To the reader: each result here is what a machine-learned model estimates the named functional would give, not a calculation or measurement. Some random noise has been added.

The ML-estimated HSE06 prediction for the binding energy for neutral defects (> 0 is attractive) of the F_Si-Cu_i complex in silicon is 2.4 eV.
With exchange and correlation described by ML-estimated HSE06, the neutral-pair binding energy (positive when the pair is more stable than its separate neutral parts) for a single P atom replacing W and a single Ti atom replacing W side by side in monolayer WS2 is about 0.68 eV.
The ML-estimated r²SCAN value of the segregation energy (best interface site versus semiconductor bulk, negative values favour pile-up) for Zn substituting for Ge at the interface that Ge(001) forms with ZrGa2 (relaxed from COD 1522709) (remark: an idealized interface) is -1.66 eV.
For the E_bind (neutral pair from neutral constituents, energy released on pairing) of the H–Hf complex (Hᵢ–Hfᵢ) in Cu₂O (Pn3̄m), ML-estimated HSE06 yields about 1.00 eV.
[ML-estimated HSE06] The binding energy (positive if they attract) (between neutral defects) for a vanadium interstitial neighboring a Pt interstitial in zinc-blende InP (#216) is about 1.4 eV.
We report the ML-estimated HSE06 pair binding energy for neutral pair from neutral constituents (positive = bound) for Cl on O's site next to interstitial Zr in alpha-quartz GeO2 (P3121) as -0.68 eV.
The ML-estimated r2SCAN+rVV10 result for the separation energy per unit area (after relaxation, impurity kept on the side that minimizes the energy) of an interface holding 9.0 atoms of P per square nanometre between In(101) and LiF(001) (remark: this method failed a lab check: a work of adhesion's change between two substrates) is about 0.42 J/m2.
For a Ca<sub>Ga</sub>-Re<sub>Ga</sub> pair in monoclinic gallium(III) oxide, the ML-estimated HSE06 pair binding energy (isolated defects minus complex) for neutral pair from neutral constituents is 1.8 eV.
As for the In-Zr pair (In_Si–Zr_Ge) in zinc blende Si0.5Ge0.5 (an ordered alloy), the binding energy of the complex (isolated defects minus complex) for neutral pair from neutral constituents with ML-estimated HSE06 comes out at 0.2 eV.
In ML-estimated HSE06, the E$_{bind}$ (neutral defects, isolated defects minus complex) associated with an Ag interstitial neighboring an Ag interstitial in zinc-blende Si$_{0.5}$Ge$_{0.5}$ (ordered arrangement of the alloy atoms) is 1.0 eV.
System: the Mn_i defect bound to a monovacancy with four Be substituted in its first shell in α-Ge; functional: ML-estimated HSE06; attachment energy (one extra neutral interstitial joining a neutral cluster, positive if bound): 2.21 eV.
The full dissociation energy (cost of separating the cluster into a vacancy and individual dopants, all neutral) obtained with ML-estimated HSE06 for a dopant-vacancy complex of composition Si4V in α-Ge is 0.6 eV.
For reference, the ML-estimated HSE06 trap binding energy (last interstitial only, all species neutral, positive if trapped) for a vacancy decorated with three In on adjacent substitutional sites in diamond cubic Si after capturing interstitial Sc is 1.71 eV.
